{"formula": "triclinic intermetallic ZrTaGa2Ni2", "sg": "P-1", "xc": "ML-HSE", "predicted band gap [eV]": 0.00}
{"formula": "Mg2NiPt5B2", "sg": "P4/mbm", "case": "(110) surface", "xc": "ML-RPBE", "adsorption energy of N by RPBE [eV]": 0.16}
{"formula": "orthorhombic Zr2GaSi (zirconium gallium silicide)", "sg": "Amm2", "xc": "ML-PBEsol + SOC", "phonon-limited resistivity at 300 K [μΩ cm]": 22.4}
{"formula": "orthorhombic Y6Al2SiO14", "sg": "Pnnm", "xc": "ML-r²SCAN", "formation energy [eV per atom]": -3.66}
{"formula": "hexagonal MoSe2(0001)/orthorhombic NbB(010) junction", "xc": "ML-r2SCAN+rVV10", "remark": "this method failed a lab check", "work of separation [J/m²]": 1.80}
{"formula": "Ag(111) on YF3(010) (β-YF3 structure)", "xc": "ML-r2SCAN+rVV10", "remark": "this method failed a lab check", "work of separation [J/m²]": 0.37}
{"formula": "amorphous (PbO)0.824(B2O3)0.176", "xc": "ML-r2SCAN+rVV10", "remark": "a learned potential made the glass", "density [g/cm³]": 7.21}
{"formula": "orthorhombic SrCaGe (strontium calcium germanide)", "sg": "Pnma", "case": "V(Ge)^0 center, Ge-rich", "xc": "ML-r²SCAN", "formation energy [eV]": 3.29}